1. monoclinic ZrHf5As6(201) surface (space group C2/m, No. 12): ML-RPBE E_ads(N) from RPBE -0.6 eV
2. monoclinic Hf4GeSi3(014) surface (space group P21/m, No. 11): ML-r2SCAN DFT-r2SCAN adsorption energy of atomic oxygen -1.7 eV
3. orthorhombic Rb2CaSiO4(011) surface (space group C2221, No. 20): ML-RPBE E_ads(H) from RPBE 0.4 eV
4. hexagonal YIn3Fe4Sn6Hg3(11-21) surface (space group P-62m, No. 189): ML-RPBE E_ads(H) from RPBE -0.2 eV
5. monoclinic LaMnAl(001) surface (space group C2/m, No. 12): ML-RPBE E_ads(N) from RPBE -1.4 eV
6. tetragonal YTi3As2(101) surface (space group I422, No. 97): an ML model of the study of adsorption in HSE06 (starting from r2SCAN's structures) COOH adsorption energy (HSE06) -3.1 eV
7. orthorhombic DyRhSi(101) surface (space group Pnma, No. 62): ML-r2SCAN r2SCAN E_ad(NH3) -1.0 eV
8. tetragonal Hf3Sn(101) surface (space group P42/n, No. 86): ML-RPBE E_ads(S) from RPBE -3.2 eV
9. Pb2IrO6 (space group Pmma), (001) surface: an ML model of the study of adsorption in HSE06 (starting from r2SCAN+rVV10's structures) CO adsorption energy (HSE06) -0.6 eV
10. CaAu2ZnGa (space group I-4m2), (103) surface: ML-RPBE E_ads(H) from RPBE 0.1 eV
11. orthorhombic NaLiHgO2(010) surface (space group Cccm, No. 66): an ML model of the study of adsorption in HSE06+D4 (starting from r2SCAN's structures) HSE06+D4 adsorption energy of hydrogen 0.1 eV
12. orthorhombic Hf4SbN2(130) surface (space group Cmcm, No. 63): ML-r2SCAN DFT-r2SCAN adsorption energy of atomic oxygen -3.1 eV
13. tetragonal InP(001) surface (space group P4/nmm, No. 129): an ML model of the study of adsorption in HSE06+D4 (starting from r2SCAN+rVV10's structures) HSE06+D4 adsorption energy of hydrogen 0.4 eV
14. orthorhombic TiZr2Sb3(010) surface (space group Cmcm, No. 63): an ML model of the study of adsorption in HSE06+D4 (starting from r2SCAN's structures) HSE06+D4 adsorption energy of sulfur -2.8 eV
15. rhombohedral Mg9Sn5(0001) surface (space group R-3, No. 148): ML-RPBE ΔE_OH* (RPBE) -1.2 eV
16. orthorhombic Y5Rh2Ir(010) surface (space group Pbam, No. 55): ML-RPBE E_ads(O) from RPBE -2.6 eV
17. monoclinic Ca7YCo7P14Au(31-1) surface (space group Cm, No. 8): ML-r2SCAN r2SCAN E_ad(OH) -1.3 eV
18. Y5Ge4 (space group P42/mnm), (110) surface: an ML model of the study of adsorption in HSE06+D4 (starting from r2SCAN's structures) HSE06-D4 adsorption energy of CO -2.3 eV
19. tetragonal Fe2NiAuN(102) surface (space group P4/mmm, No. 123): ML-r2SCAN DFT-r2SCAN adsorption energy of atomic fluorine -1.2 eV
20. orthorhombic Dy11Se16(010) surface (space group P21212, No. 18): ML-RPBE E_ads(N) from RPBE -0.5 eV
21. cubic MnAlFeCo2(331) surface (space group F-43m, No. 216): ML-r2SCAN DFT-r2SCAN adsorption energy of atomic nitrogen -1.2 eV
22. monoclinic CaSb(001) surface (space group P21/m, No. 11): ML-RPBE ΔE_CO* (RPBE) -0.3 eV
23. tetragonal Ba4CaZn(201) surface (space group P4/mmm, No. 123): ML-r2SCAN DFT-r2SCAN adsorption energy of atomic hydrogen -0.7 eV
24. rhombohedral Nb2InC(11-20) surface (space group R3m, No. 160): ML-r2SCAN r2SCAN E_ad(CH3) -0.2 eV